Estimated by a model fitted to DFT

According to surrogate HSE06, calcium on the silicon site adjacent to sulfur on the oxygen site in α-quartz silicon dioxide (remark: shallow levels aren't counted) has a (0/+) level relative to the valence band maximum of 2.67 eV.
At the ML-estimated HSE06 level, fluorine on the carbon site adjacent to copper at an interstitial site in 4H-carborundum (remark: shallow levels aren't counted) shows a (-/0) level relative to the valence band maximum of 2.94 eV.
According to surrogate HSE06, boron on the hafnium site adjacent to magnesium on the hafnium site in ferroelectric orthorhombic hafnium dioxide (remark: shallow levels aren't counted) has a (-/0) level relative to the valence band maximum of 1.29 eV.
According to surrogate HSE06, selenium on the nitrogen site adjacent to a missing nitrogen atom in wurtzite gallium(III) nitride (remark: shallow levels aren't counted) has a (0/+) level relative to the valence band maximum of 2.55 eV.